Estimates, from a fitted model

Columns: ML-estimated band gap [eV]; ML-estimated formation enthalpy [eV/atom]
Cs<sub>2</sub>NaNbSe<sub>4</sub> = 2.44 -1.25
As1 Bi1 Cl1 O4 Y1 = 2.51 -2.18
Gd<sub>2</sub>HKO<sub>3</sub> = 4.55 -2.81
NaGaI<sub>3.98</sub>V<sub>0.02</sub>O<sub>12</sub> = 3.96 -0.75
Ca<sub>3</sub>H<sub>4</sub>C<sub>4</sub>O<sub>4</sub>Cl<sub>4</sub> = 5.41 -1.56
Sc15B8N25 (R-3c) = 3.02 -1.67
Br<sub>3</sub>KNi = 2.61 -1.24
Ag<sub>8</sub>O<sub>6</sub>Si = 1.72 -0.73